Surrogate-model predictions

With ML-predicted HSE06, we obtain for a Zr_Hf-Lu_Hf pair in HfO2 (hafnium dioxide) (Pca2_1) (remark: shallow levels aren't counted) a transition level ε(+1/0) measured from the VBM of 0.46 eV. With surrogate HSE06, we obtain for an O_i-Fe_Al pair in sapphire (aluminium oxide) (remark: shallow levels aren't counted) a transition level ε(-3/-4) measured from the VBM of 8.03 eV. Calculations on P on Si's site next to interstitial Ni in 3C-SiC (F-43m) with ML-estimated HSE06 (remark: shallow levels aren't counted) yield a transition level ε(+2/+1) measured from the VBM of 0.34 eV. Calculations on an O_i-Cu_i pair in monoclinic zirconium oxide with ML-predicted HSE06 (remark: shallow levels aren't counted) yield a transition level ε(+2/0) measured from the VBM of 1.95 eV.